ML estimates for known or invented materials

* amorphous Hf74Ge16Mg10 oxide: ML-r2SCAN+rVV10 (remark: a learned potential made the glass) formation energy -3.4 eV per atom
* amorphous Co56Zr13B3P28: ML-r2SCAN (remark: a learned potential made the glass) formation energy -0.5 eV per atom
* amorphous Si0.39Ba0.33Al0.18W0.1O0.771N0.606: ML-r2SCAN+rVV10 (remark: a learned potential made the glass) formation energy -2.2 eV per atom
* amorphous Ta43Ge16Te41: ML-r2SCAN+rVV10 (remark: a learned potential made the glass) formation energy -0.2 eV per atom
* amorphous B89Nb7Ni4 oxide: ML-r2SCAN+rVV10 (remark: a learned potential made the glass) formation energy -2.5 eV per atom
* amorphous Fe59Co20B7P14: ML-r2SCAN (remark: a learned potential made the glass) formation energy -0.1 eV per atom
* amorphous Si79Sc21 oxide: ML-r2SCAN+rVV10 (remark: a learned potential made the glass) formation energy -3.1 eV per atom
* amorphous Mo47Nb31Bi22 oxide: ML-r2SCAN+rVV10 (remark: a learned potential made the glass) formation energy -2.3 eV per atom
* amorphous Hf0.53La0.3Zr0.17O0.602N0.832: ML-r2SCAN+rVV10 (remark: a learned potential made the glass) formation energy -2.5 eV per atom
* amorphous 33.9La2O3·23.6In2O3·42.5SnO2: ML-r2SCAN+rVV10 (remark: a learned potential made the glass) formation energy -2.6 eV per atom
* amorphous Ge13Sb58Te29: ML-r2SCAN+rVV10 (remark: a learned potential made the glass) formation energy 0.1 eV per atom
* amorphous ZrO1.021N0.653: ML-r2SCAN+rVV10 (remark: a learned potential made the glass) formation energy -2.8 eV per atom
* amorphous 62.1HfO2·25.5Sc2O3·12.4La2O3: ML-r2SCAN+rVV10 (remark: a learned potential made the glass) formation energy -3.8 eV per atom
* amorphous 32.5Ga2O3·35.8TiO2·31.8TeO2: ML-r2SCAN+rVV10 (remark: a learned potential made the glass) formation energy -2.2 eV per atom
* amorphous 39.8La2O3·37.2Al2O3·23ZrO2: ML-r2SCAN+rVV10 (remark: a learned potential made the glass) formation energy -3.5 eV per atom
* amorphous Ge13Sb23S64: ML-r2SCAN+rVV10 (remark: a learned potential made the glass) formation energy -0.2 eV per atom